| crystal | symmetry | method | energy of formation [eV per atom] |
|---|---|---|---|
| La9ZrSc2Ir6 | I-4m2 | ML-DFT-r2SCAN | -0.67 |
| MnV3Sb2As4P2O24 | Pm | ML-r²SCAN+U+rVV10 | -1.90 |
| RbAuPaTe3 | Cmcm | ML-r²SCAN+rVV10 | -0.96 |
| Sr2TaO4 | P2/m | ML-r²SCAN+U | -3.10 |